Approximate values from a learned model for real and hypothetical materials:

Formula  Method  Remark  Electron barrier [eV]
film of Al0.7Nb0.3O1.8 on Si  ML-r2SCAN with hybrid band edges  a learned potential made the glass; this method failed a lab check  0.7
film of Hf0.8Be0.2O1.31N0.33 on 4H-SiC  ML-r2SCAN with hybrid band edges  a learned potential made the glass; this method failed a lab check  0.5
film of Mg2Nd2O5 on single-layer WS2  ML-r2SCAN with hybrid band edges  a learned potential made the glass; this method failed a lab check; 4f levels left out  3.1
film of Al0.5Sc0.5O0.91N0.39 on single-layer MoSe2  ML-r2SCAN with hybrid band edges  a learned potential made the glass; this method failed a lab check  2.0
film of CaO on 4H-SiC  ML-r2SCAN with hybrid band edges  a learned potential made the glass; this method failed a lab check  -0.6
film of Si0.7Ta0.3O2.15 on GaN  ML-r2SCAN with hybrid band edges  a learned potential made the glass; this method failed a lab check  2.4
film of Sc0.5Y0.5O1.29N0.14 on GaN  ML-r2SCAN with hybrid band edges  a learned potential made the glass; this method failed a lab check  1.4
amorphous Si0.6Nd0.4O1.8 on 4H-SiC  ML-r2SCAN with hybrid band edges  a learned potential made the glass; this method failed a lab check; 4f levels left out  1.9
amorphous Si0.8Y0.2O1.9 on GaAs  ML-r2SCAN with hybrid band edges  a learned potential made the glass; this method failed a lab check  3.4
film of Ta0.7Sm0.3O2.2 on Si  ML-r2SCAN with hybrid band edges  a learned potential made the glass; this method failed a lab check; 4f levels left out  1.0
film of Ga0.6Ge0.4O1.7 on 4H-SiC  ML-r2SCAN with hybrid band edges  a learned potential made the glass; this method failed a lab check  -0.6
film of Er0.7Ti0.3O1.65 on 3C-SiC  ML-r2SCAN with hybrid band edges  a learned potential made the glass; this method failed a lab check; 4f levels left out  2.3